Machine-learning estimates, not calculations

{"compound": "TaB(010) (Cmcm)/ZrO2(100) (Pca21) interface", "method": "estimated r2SCAN+rVV10", "remark": "this method failed a lab check: work of separation", "work of separation per unit area [J m-2]": 3}
{"compound": "VIr3(100) (Pm-3m)/RuP2(101) (Pnnm) interface", "method": "estimated r2SCAN+rVV10", "remark": "this method failed a lab check: work of separation", "work of separation per unit area [J m-2]": 4.6}
{"compound": "R-3 La4Ti3O12(10-14) on F-43m ZnS(100)", "method": "estimated r2SCAN+rVV10", "work of separation per unit area [J m-2]": 1.3}
{"compound": "Pmc21 ScAlN2(010) [wurtzite (10-10)] on I4/mmm Ca4Sb2O(001)", "method": "estimated r2SCAN+rVV10", "work of separation per unit area [J m-2]": 1}
{"compound": "YSi2(11-20) (P6/mmm)/NbGa3(101) (I4/mmm) interface", "method": "estimated r2SCAN+rVV10", "work of separation per unit area [J m-2]": 2.3}
{"compound": "TiAl3(001) (I4/mmm)/ZrTe(11-20) (P-6m2) interface", "method": "estimated r2SCAN+rVV10", "work of separation per unit area [J m-2]": 2.2}
{"compound": "CeO2(111) (Fm-3m)/La2O3(01-11) (P-3m1) interface", "method": "estimated r2SCAN+rVV10", "work of separation per unit area [J m-2]": 1.6}
{"compound": "Sc5Si3(10-10) (P63/mcm)/HfGe2(010) (Cmcm) interface", "method": "estimated r2SCAN+rVV10", "work of separation per unit area [J m-2]": 3}
{"compound": "V2AlC(10-10) (P63/mmc)/MoC(10-11) (P-6m2) interface", "method": "estimated r2SCAN+rVV10", "work of separation per unit area [J m-2]": 2.7}
{"compound": "P63/mmc PtSb(10-11) on I4/mmm Pt2Si(112)", "method": "estimated r2SCAN+rVV10", "work of separation per unit area [J m-2]": 2.2}
{"compound": "Fm-3m TaN(100) on Fd-3m LiGa(111)", "method": "estimated r2SCAN+rVV10", "work of separation per unit area [J m-2]": 1.6}
{"compound": "Pt(111)/SiC(10−10) (4H type) interface", "method": "estimated r2SCAN+rVV10", "remark": "this method failed its lab check", "interface separation energy [J m-2]": 3.8}